Predictions of a model fitted to DFT for materials that may not exist.

Q: What does ML-DFT-r2SCAN give for Co₇Si₂B₆ (001) (I4̄m2)?
A: The vacuum work function is 4.91 eV.

Q: What does ML-r2SCAN+U and HSE06 give for ordered Sr₀.₅Ca₃.₅V₃O₇ (R3̄)?
A: The total (electronic + ionic) dielectric constant is 11.9.

Q: What does ML-DFT-HSE06 give for chlorine at the sulfur position in SiSeS (Cmmm) (remark: further charges may be stable)?
A: The (+/0) donor level above the valence band is 1.63 eV.

Q: What does ML-DFT-r2SCAN give for Sc₁₂Ga₃SiB₁₆ (001) (Pmmm)?
A: The surface energy is 1.29 J/m².

Q: What does an ML model of the study of a defect (r2SCAN, against HSE06's band edges) give for nitrogen at the phosphorus position in Li₂YPd(PO₄)₃ (Cc) (remark: further charges may be stable)?
A: The energy of formation of the defect with the Fermi energy at the gap centre, in the growth limit that favours it is 4.90 eV.

Task: estimate the ML-r2SCAN+rVV10 with HSE06 band edges result for cubic CoSi₂(111) on rhombohedral LaCuO₂(011̄2), coincidence cell 2 (remark: this method failed a lab check).
Answer: E_c − E_F at the interface 1.48 eV

Q: What does ML-DFT-r2SCAN give for the (10-1) surface of Bi2MoO6 (C2) (from the bulk band edges)?
A: The VBM depth below vacuum is 6.85 eV.

Task: estimate the ML-r2SCAN+D3 result for amorphous Si14Ga10Te76 (remark: a learned potential made the glass).
Answer: E_form -0.02 eV per atom

Q: What does ML-HSE06 with spin–orbit coupling give for In0.25Al0.25Ga0.5As0.75P0.25/Zn0.875Cd0.125Se on GaAs(110) (remark: this method failed a lab check)?
A: The CBO (Zn₀.₈₇₅Cd₀.₁₂₅Se relative to In₀.₂₅Al₀.₂₅Ga₀.₅As₀.₇₅P₀.₂₅) is -0.24 eV.

Q: What does ML-DFT-r2SCAN give for Ta15Rh (Pm-3m)?
A: The B_0 is 209 GPa.

Task: estimate the ML-DFT-r2SCAN result for Mg₇Zn₁₄PdAu₂ (Fm3̄m).
Answer: B_0 80 GPa

Task: estimate the ML-DFT-r2SCAN result for the (001) surface of Ca4Mg15In3Ni7 (C2/m).
Answer: vacuum work function 3.45 eV

Q: What does ML-r2SCAN with hybrid band edges give for amorphous Ga0.7Zn0.3O1.16N0.13 on Si (remark: a learned potential made the glass; this method failed a lab check)?
A: The conduction band discontinuity (barrier for electrons) is -0.67 eV.

Q: What does ML-DFT-r2SCAN give for amorphous SiO₂/HfO₂ with a mixed-oxide dipole layer (50% Dy, 50% Ti, 3.6×10¹⁴ cations/cm²) (remark: a learned potential made the glass; this method failed a lab check; the HfO2 is largely crystalline)?
A: The V_t shift is -0.193 V.

Task: estimate the ML-r2SCAN+rVV10 result for the Ga(010)/1L BiOI junction.
Answer: rigid work of separation 0.26 J/m²

Task: estimate the ML-DFT-PBEsol result for the (010) surface of Zr3GeSi5 (Cmcm).
Answer: surface energy 1.68 J/m²

Q: What does ML-DFT-PBEsol give for Li₂₀Si₅Ru₃Pt₂ (R3̄m)?
A: The estimated energy band gap is 0.00 eV.

Task: estimate the ML-r2SCAN with HSE06 band edges result for an oxygen antisite on the boron site in Er₃B₅O₁₂ (Pmna) (remark: further charges may be stable; 4f levels left out).
Answer: acceptor ionization energy (0/-) 2.95 eV

Task: estimate the ML-DFT-r2SCAN result for AsP₂ (Pa3̄).
Answer: plasma frequency ω_p 4.07 eV

Task: estimate the ML-DFT-r2SCAN result for the (131) surface of Bi3TaO7 (Cmcm).
Answer: surface energy 0.57 J/m²

Task: estimate the ML-r2SCAN+rVV10 result for a-Ta₂O₅-Ga₂O₃-WO₃ (molar ratio 51.4:35.5:13.1) (remark: a learned potential made the glass).
Answer: Young's modulus 80 GPa

Q: What does ML-r2SCAN+rVV10 with HSE06 band edges give for Y₂Si₂O₇(110) with an Ag(111) overlayer?
A: The E_c − E_F at the interface is 2.71 eV.

Task: estimate the ML-DFT-r2SCAN result for La₄NiSi₂ (P2₁/m).
Answer: plasma frequency ω_p 1.64 eV

Q: What does ML-DFT-HSE06 give for CaSc₁₃Te₂AuSe₁₃ (P2₁/m)?
A: The estimated energy band gap is 0.00 eV.